ML estimates for possibly hypothetical materials

Formula; Space group; Theory; −ε_1/ε_2 at 633 nm
Ca2YFeOs5; P4mm, #99; ML-r²SCAN; 0.10
CeAl2; Fd-3m, #227; ML-r²SCAN; 0.14
LaFPdSnSb; P4/nmm, #129; ML-r²SCAN; 0.06
Y2PaRh2; C2/c, #15; ML-r²SCAN; 0.04